| Formula | Symmetry | Case | Functional | Remark | Result |
|---|---|---|---|---|---|
| Ca₃Pt₄Ga₂ | C2/m | (1 0 0) surface plane | ML-r²SCAN | - | H₂O adsorption energy using the regularized-restored SCAN (r²SCAN) functional -0.87 eV |
| YFe₂Al₃ | Cmcm | (1 0 1) surface plane | ML-GGA-PBEsol | - | work function 4.00 eV |
| glassy Ge–As–Sb–S (37 at.% Ge, 15 at.% As, 3 at.% Sb and 45 at.% S) | - | - | an ML model of a learned potential | - | ρ 3.66 g/cc |
| CdAl₁₂Sn₅O₂₄ | P1 | - | ML-r²SCAN | - | predicted E_gap 2.97 eV |
| Fe(110) on ZnF2(100) (rutile structure) | - | - | ML-r2SCAN+rVV10 | this method failed a lab check | work of separation (WoS) 1.27 J m-2 |
| film of WTe₂(001) on Ba₂ZnN₂(101) | - | - | ML-r2SCAN+rVV10 with HSE06 band edges | this method failed a lab check | n-type barrier height 0.84 eV |
| glassy Ag–Se–S (60 at.% Ag, 35 at.% Se and 5 at.% S) | - | - | ML-r²SCAN | a learned potential made the glass | low-frequency dielectric constant 20.7 |
| CdBa₃Te₄ | P4̄3m | Cd_Te defect | ML-HSE | further charges may be stable | trap level Et − Ev (1+/0) 1.57 eV |
| Ni₂Pt₉Au | P4/mmm | - | ML-r²SCAN | - | shear elastic modulus 71 GPa |
| WAlP2S | P-3m1 | - | ML-DD-r2SCANH with spin-orbit coupling | - | predicted E_gap 1.27 eV |
| TiCoZnSb₂ | Aem2 | - | ML-r2SCAN+rVV10 | - | shear elastic modulus 49 GPa |
| glassy In–Ge–S (10 at.% In, 2 at.% Ge and 88 at.% S) | - | - | ML-r2SCAN+rVV10 | a learned potential made the glass | elastic modulus 14.4 GPa |